Si₃₁.₉Mg₉.₅O₂₉.₃N₂₉.₃ glass
functional: ML-r²SCAN+rVV10
remark: a learned potential made the glass
modulus of elasticity: 157 GPa